Estimated by a model fitted to DFT

Fm-3m LuS(100) on C2/c CaGa4O7(110); ML-r2SCAN+rVV10 (remark: this method failed a lab check: work of separation); work of separation W_sep 2.07 J/m2
P63/mmc C(0001) on C2/m Nb2Se(001); ML-r2SCAN+rVV10; work of separation W_sep 0.38 J/m2
film of hexagonal LaZn5(10-10) on tetragonal TiAlN2(001) [rock salt (100)]; ML-r2SCAN+rVV10; work of separation W_sep 1.81 J/m2
film of monoclinic BiO2(11-1) on zinc-blende AlSb(110); ML-r2SCAN+rVV10; work of separation W_sep 1.98 J/m2